Machine-learning estimates for real and hypothetical materials (not calculations).

## Sn(100) on Zr-ended SrZrO3(101) (orthorhombic perovskite structure)
ML-r²SCAN+rVV10 results
remark: this method failed a lab check
work of separation: 0.70 J/m²

## HfSn6O8 (space group R-3), carriers: holes
ML-HSE06 with spin-orbit coupling where it matters, averaged at 300 K results
mean hole mass in HSE06: 0.87 mₑ

## Li6NBr3 (space group Ibca), S substitutional on N (S_N), under the most favorable growth conditions for the defect
ML-r²SCAN with HSE06 band edges results
remark: further charges may be stable
formation energy with Fermi level in mid gap: -0.07 eV

## MnRh36Sn23 (space group R3), (11-20) surface
ML-DFT (r2SCAN) results
surface energy: 1.52 J/m²

## PtGe2 on top of BeTe(001)
ML-DFT (r2SCAN) results
interface energy: 0.81 J/m²

## glassy Ga14Te77Se9
ML-r²SCAN+rVV10 results
remark: a learned potential made the glass
formation energy: -0.06 eV/atom

## glassy 24.2Al2O3·38.5SiO2·37.3TiO2
ML-r²SCAN+rVV10 results
remark: a learned potential made the glass
Young's modulus: 100 GPa

## amorphous Hf66Mg31La3 oxide
ML-r²SCAN with HSE06's shift results
remark: a learned potential made the glass; this method failed a lab check
predicted Tauc gap: 5.60 eV

## Cd2Be3Se4S (space group P21), vacant S site (Va_S)
ML-DD-RSH-CAM results
remark: further charges may be stable
transition level above valence band (0/-1): 3.33 eV

## glassy Sn13Te3Se84
ML-r²SCAN+rVV10 results
remark: a learned potential made the glass
density: 4.51 g/cm³

## (401) Na3Cr7O12 surface (space group C2/m)
ML-RPBE results
adsorption energy of O by RPBE: 0.60 eV

## Ba3In2O6(001) covered by LaOCl(001)
ML-r²SCAN+rVV10 with HSE06 band edges results
valence offset (film less substrate): -2.85 eV

## Si channel with an a-Hf0.6Er0.4O1.8 dielectric
ML-r²SCAN with hybrid band edges results
remark: a learned potential made the glass; this method failed a lab check; 4f levels left out
electron barrier: 1.63 eV

## NbCrP (space group Pnma), vacancy-mediated P self-diffusion, path: the easiest
ML-r²SCAN+rVV10 on a learned potential's paths results
migration barrier: 2.08 eV

## Rb3Pd2PaO6 (space group P-3m1)
ML-DFT (r2SCAN) results
hole mass: 3.3 m_e

## (103) BeZnH4S2O2 surface (space group P212121), from the bulk band edges
ML-hybrid DFT (HSE06) results
ionization energy: 6.97 eV

## double-layer AuS
ML-r²SCAN+rVV10 results
remark: this method failed a lab check
work of separation: 0.377 J/m²

## Sc4InGaPN (space group P1)
ML-DFT (r2SCAN) results
formation energy: -1.18 eV per atom

## HgS (space group P3221), F on S's site
an ML model of the study of a defect (r²SCAN+rVV10, against HSE06's band edges) results
remark: further charges may be stable
defect's formation energy in mid-gap, under the growth that favours it: 0.85 eV

## CuInTe2(110) covered by AlAs(110)
ML-r²SCAN+rVV10 with HSE06 band edges results
valence offset (film less substrate): -0.61 eV

## Mo2Mn5SiB2 (space group P4/mbm)
ML-DFT (r2SCAN) results
shear modulus: 129 GPa

## CaMgTe2 (space group Pmmn), (012) surface
ML-r²SCAN+rVV10 results
surface energy: 0.47 J/m²

## Y3Al9FeCoRh2 (space group Pnma)
ML-DFT (r2SCAN) results
phonon-limited resistivity at 300 K: 57 μΩ cm

## Nb6ZnSe4S4 (space group Pmm2)
ML-DFT (r2SCAN) results
formation energy: -1.08 eV per atom

## Nb3MoRh4C8 (space group I-4), (103) surface
ML-DFT (r2SCAN) results
surface energy: 1.90 J/m²

## Ba2BiScTi2O9 (space group Cmmm), (001) surface, from the bulk band edges
ML-DFT (r2SCAN) results
ionization energy: 4.98 eV

## calcium molybdenum oxide (CaMoO4) (space group I41/a), Li substitutional on Ca (Li_Ca)
ML-r²SCAN with HSE06 band edges results
remark: further charges may be stable
transition level above valence band (0/-1): 0.97 eV

## Sc3CuO (space group Pnma)
ML-DFT (r2SCAN) results
shear modulus: 67 GPa

## (001) PbIn2F8 surface (space group C2/m)
ML-DFT (r2SCAN) results
ionization energy: 8.15 eV

## KSb2LiS4 (space group Cmc21), vacant Li site (Va_Li)
ML-r²SCAN with HSE06 band edges results
remark: further charges may be stable
transition level above valence band (0/-1): 0.19 eV

## CaGaAg (space group P63/mmc)
ML-PBEsol + SOC results
phonon-limited resistivity at 300 K: 21.9 μΩ cm

## amorphous Ta67Al33 oxide
ML-r²SCAN+rVV10 results
remark: a learned potential made the glass
density: 6.49 g/cm³